A fitted model's guesses for materials that may not exist

ordered Sr1.5Ca0.5NiTeO6 [P1] by ML-HSE06 hybrid DFT -> electronic permittivity 3.8
AgCu2PSe4 [I-42m], point defect As(Se), in the growth that favours it most by ML-r2SCAN with HSE06 band edges (remark: further charges may be stable) -> formation energy with Fermi level in mid gap 1.0 eV